Formula & Symmetry & System & Functional & Remark & Result \\
\hline
LiLuO$_{2}$ & P3m1 & - & ML-DFT-r2SCAN & - & static dielectric constant ε$_{0}$ 12.4 \\
film of Cr$_{2}$AlC(10$\bar{1}$0) on AgTaF$_{6}$(001) & - & - & ML-r²SCAN+rVV10 with HSE06 band edges & this method failed a lab check & electron barrier height 1.50 eV \\
Pb$_{0.5}$Sr$_{0.5}$SnO$_{3}$/BaSnO$_{3}$ heterojunction, coherently strained to (001)-oriented KNbO$_{3}$ & - & - & an ML model of a dielectric-dependent hybrid + SOC & this method failed a lab check & conduction band offset of BaSnO$_{3}$ with respect to Sr$_{0.5}$Pb$_{0.5}$SnO$_{3}$ -0.88 eV \\
MnNiO$_{3}$ & P$\bar{1}$ & - & ML-r²SCAN+U+rVV10 & - & bulk modulus B 203 GPa \\
Mo$_{2}$RuSe$_{4}$ & P$\bar{1}$ & Br$_\text{Se}$, in the growth that favours it most & ML-r²SCAN with HSE06 band edges & further charges may be stable & ΔH$_{f}$ (E$_{F}$ = E$_{VBM}$ + E$_{g}$/2) 0.47 eV \\
FeGaLa$_{3}$S$_{7}$ & P6$_{3}$ & - & ML-r²SCAN and HSE06 & - & static dielectric constant ε$_{0}$ 18.1 \\
AlO$_{12}$ScSr$_{4}$Ta$_{2}$ & I4/m & - & ML-DFT-r2SCAN & - & r2SCAN electronic dielectric constant 4.19 \\
Mg2NF & I41/amd & Se on F's site & ML-r²SCAN with HSE06 band edges & further charges may be stable & acceptor ionization energy (0/1−) 1.33 eV \\